Properties predicted by machine learning for real and hypothetical materials (not calculations)

With ML-r2SCAN+rVV10 on a learned potential's paths, we obtain for C migration by the vacancy mechanism in C24H38N2O4 (P-1) (charge: 2, path: the easiest) a migration barrier of 1.02 eV. With ML-HSE06 on a learned potential's paths, we obtain for La migration by the vacancy mechanism in La2BeAl2O7 (P-421m) (charge: 2, path: the easiest) a migration barrier of 2.51 eV. With ML-HSE06 on a learned potential's paths, we obtain for Si migration by the interstitial mechanism in Mg4Si3Se2 (C2) (path: the easiest) a migration barrier of 0.71 eV. Calculations on Se hopping between interstitial positions in monoclinic SnSr₂Se₃ (C2/c, monoclinic) (path: the easiest) with ML-HSE06 on a learned potential's paths yield a migration barrier of 0.47 eV. With ML-r2SCAN on a learned potential's paths, we obtain for Hf vacancy (V_Hf) diffusion in triclinic RhHfSb (P1, triclinic) (path: the easiest) a migration barrier of 2.75 eV. With ML-HSE06 on a learned potential's paths, we obtain for Sc vacancy (V_Sc) diffusion in orthorhombic Sc₂O₃ (Fddd, orthorhombic) (ion charge: 3, path: the easiest) a migration barrier of 1.87 eV. Calculations on Cs hopping between interstitial positions in orthorhombic CsYCaTe₂S (Cmcm, orthorhombic) (ion charge: 1, path: the easiest) with ML-HSE06 on a learned potential's paths yield a migration barrier of 0.22 eV. With ML-HSE06 on a learned potential's paths, we obtain for O hopping between interstitial positions in cubic Zr₂Y₂O₇ (Fd-3m, cubic) (ion charge: -2, path: the easiest) a migration barrier of 1.64 eV.